Estimated by a model fitted to DFT

β-Ga₂O₃ in No. 12, pair made of a C dopant on an O site and an As dopant on an O site | estimated HSE | binding energy of the complex (energy released on pairing) for As_O⁻¹ + C_O⁰ → (As_O-C_O)⁻¹ 1.56 eV
monoclinic HfO2 in P21/c, Se on O's site next to Y on Hf's site | surrogate HSE | binding energy of the complex (energy released on pairing) for Se_O⁰ + Y_Hf⁻¹ → (Se_O-Y_Hf)⁻¹ 0.18 eV
zinc-blende SiGe in No. 216, pair made of a Co interstitial defect and a Sn dopant on a Ge site, chemically ordered alloy | ML-predicted HSE | binding energy of the complex (energy released on pairing) for Sn_Ge⁰ + Coᵢ⁺¹ → (Sn_Ge-Coᵢ)⁺¹ 0.06 eV
ordered ferroelectric ZrHfO₄, Cr hopping between interstitial positions, charge state +3 | surrogate r²SCAN | migration barrier 2.65 eV
alpha-Al₂O₃ in No. 167, pair made of a Cu interstitial defect and the Al self-interstitial | estimated HSE | binding energy of the complex (energy released on pairing) for n-type limit, EF = Ec 1.46 eV
beta-Si3N4 in P63/m, Ti on Si's site next to interstitial Na | ML-HSE (remark: shallow levels aren't counted) | (0/+1) defect level above the top of the valence band 2.85 eV
ZB GaAs, pair made of a Na interstitial defect and an As antisite on the Ga site | estimated HSE | binding energy of the complex (energy released on pairing) for As_Ga⁰ + Naᵢ⁺¹ → (As_Ga-Naᵢ)⁺¹ 0.32 eV
4H-SiC in No. 186, pair made of a Be interstitial defect and a Cl dopant on a Si site | surrogate HSE (remark: shallow levels aren't counted) | (0/+1) defect level above the top of the valence band 1.67 eV
c-In₂O₃, pair made of an In-site vacancy and a Ba dopant on an In site | estimated HSE (remark: shallow levels aren't counted) | (-1/0) defect level above the top of the valence band 1.48 eV
hexagonal La2O3 in P-3m1, Be on La's site next to Ga on La's site | ML-predicted HSE (remark: shallow levels aren't counted) | (-3/-1) defect level below the bottom of the conduction band 0.9 eV
HfSiO4 in I41/amd, Ga on Hf's site next to W on Hf's site | ML-predicted HSE | binding energy of the complex (energy released on pairing) for Ga_Hf⁻¹ + W_Hf⁺² → (Ga_Hf-W_Hf)⁺¹ 0.77 eV
baddeleyite (ZrO₂), pair made of a Sc dopant on a Zr site and a Ba dopant on a Zr site | surrogate HSE | binding energy of the complex (energy released on pairing) for Ba_Zr⁰ + Sc_Zr⁻¹ → (Ba_Zr-Sc_Zr)⁻¹ 0.71 eV
zinc-blende CdTe in F-43m, Cl on Te's site next to interstitial Mn | surrogate HSE | binding energy of the complex (energy released on pairing) for Cl_Te⁺¹ + Mnᵢ⁰ + e⁻ → (Cl_Te-Mnᵢ)⁰ 0.47 eV
BN in F-43m, Ge on B's site next to Hf on B's site | surrogate HSE | binding energy of the complex (energy released on pairing) for Ge_B⁺¹ + Hf_B⁰ → (Ge_B-Hf_B)⁺¹ 0.23 eV
α-quartz SiO₂, N hopping between interstitial positions, charge state +3 | surrogate r²SCAN | migration barrier 1.36 eV
wurtzite GaN, pair made of a Cu dopant on a Ga site and a Ca dopant on a Ga site | ML-HSE | binding energy of the complex (energy released on pairing) for Ca_Ga⁻¹ + Cu_Ga⁻² → (Ca_Ga-Cu_Ga)⁻³ -0.83 eV